Surrogate-model predictions

the hexagonal Hf (10-11)/tetragonal Ba2ZrO4 (001) interface was studied in ML-estimated r2SCAN+rVV10 (remark: this method failed a lab check: work of separation), where its work of separation equals 1.7 J/m².
Within ML-estimated r2SCAN+rVV10, the pyrochlore Bi2Ir2O7 (111)/tetragonal FePt (101) interface is found to have a work of separation of 2.1 J/m².